- amorphous Ti84Nb9B7 oxide: ML-DFT-r2SCAN (remark: a learned potential made the glass) static dielectric constant 29.0
- amorphous Zn49In36Sn15 oxide: ML-DFT-r2SCAN (remark: a learned potential made the glass) static dielectric constant 14.9
- amorphous W58N13H20Zr9 at 2.229 g/cm³: ML-DFT-r2SCAN (remark: a learned potential made the glass) static dielectric constant 17.0
- melt-quenched amorphous TiO₂-doped ZrO₂ (17 mol% TiO₂): ML-DFT-r2SCAN (remark: a learned potential made the glass) static dielectric constant 24.7
- melt-quenched amorphous SiO₂-ZnO-TiO₂ (molar ratio 52:25:23): ML-DFT-r2SCAN (remark: a learned potential made the glass) static dielectric constant 8.2
- amorphous As39Nb10S41Te10: ML-DFT-r2SCAN (remark: a learned potential made the glass) static dielectric constant 13.5
- melt-quenched amorphous La₂O₃-Ga₂O₃ (molar ratio 51:49): ML-DFT-r2SCAN (remark: a learned potential made the glass) static dielectric constant 18.6
- melt-quenched amorphous Al₂O₃-La₂O₃-Y₂O₃-SrO (molar ratio 60:11.8:10:18.2): ML-DFT-r2SCAN (remark: a learned potential made the glass) static dielectric constant 12.0
- amorphous Ca78C22 oxide: ML-DFT-r2SCAN (remark: a learned potential made the glass) static dielectric constant 12.6
- melt-quenched amorphous SiO₂-MgO-Al₂O₃ (molar ratio 49.5:45.3:5.3): ML-DFT-r2SCAN (remark: a learned potential made the glass) static dielectric constant 6.90
- amorphous C32B32Ti15Si21 at 2.535 g/cm³: ML-DFT-r2SCAN (remark: a learned potential made the glass) static dielectric constant 17.1
- amorphous Hf80Al20 oxynitride with 67% N: ML-DFT-r2SCAN (remark: a learned potential made the glass) static dielectric constant 23.1